ML estimates for known or invented materials:

ML-r²SCAN predicts that manganese aluminum indium oxide (Mn3Al3In9O23) (Cc, no. 9) has a shear modulus of elasticity of 76 GPa. ML-r²SCAN+rVV10 gives a Co2MnSi(111) [Fm-3m]/Ba2ZnN2(001) [I4/mmm] junction, fit 3 (remark: this method failed a lab check) a work of separation (WoS) of 2.0 J/m2. ML-r²SCAN predicts that the (001) surface of W3Si2O13 (P-1) has a valence band maximum below the vacuum level of 8.5 eV. ML-r²SCAN+rVV10 gives Be(0001) on B-ended TaB2(0001) (aluminium diboride structure) (remark: this method failed a lab check) an interfacial cleavage energy of 2.7 J/m2. ML-r²SCAN+rVV10 predicts that an Al5C3N(0001) [P63/mmc]/HfO2(111) [Fm-3m] junction (remark: this method failed a lab check) has a work of separation (WoS) of 1.0 J/m2. ML-r²SCAN with HSE06 band edges gives Mg_Cu in copper indium tungsten oxide (CuInW2O8) (C2/c, no. 15) (remark: further charges may be stable) a trap level E_t − E_v (+/0) of 1.4 eV. ML-r²SCAN+rVV10 gives amorphous In0.1Ge0.5As0.4 (remark: a learned potential made the glass) a mass density of 5.4 g/cm^3. an ML model of a dielectric-dependent hybrid+SOC gives β-Al0.25In0.25Ga1.5O3/β-(Al0.375Ga0.625)2O3 (substrate: β-Al0.25Ga1.75O3(001)) (remark: this method failed a lab check) a conduction-band edge of β-Al0.75Ga1.25O3 above that of β-Al0.25In0.25Ga1.5O3 of 0.7 eV. ML-r²SCAN+rVV10 predicts that amorphous W0.94Zn0.06O2.88 (remark: a learned potential made the glass) has a formation energy E_f of -2.2 eV/atom. ML-r²SCAN with HSE06 band edges gives ScCo on O-terminated diamond(111) (remark: this method failed a lab check) a Schottky barrier to the conduction band of 4.0 eV. ML-r²SCAN gives neodymium cerium oxide (Nd2Ce4O11) (P21/c, no. 14) a shear modulus of elasticity of 64 GPa. ML-r²SCAN+rVV10 predicts that amorphous Sn0.77Ti0.23O2 (remark: a learned potential made the glass) has a formation energy E_f of -2.1 eV/atom. ML-r²SCAN+U gives Co2BaGeO6 (I4/mmm, no. 139) an estimated bandgap of 1.9 eV. ML-HSE06+SOC gives GaAs/In0.3125Ga0.6875As0.625P0.375 on ZnS0.4Te0.6(110) (remark: this method failed a lab check) a conduction-band edge of In0.3125Ga0.6875As0.625P0.375 above that of GaAs of 0.0 eV. ML-r²SCAN gives amorphous La0.96Zr0.04O1.52 (remark: a learned potential made the glass) a static relative permittivity ε_r of 27. ML-HSE gives 6H-perovskite Ru2GdBa3O9 a high-frequency dielectric constant of 5.4.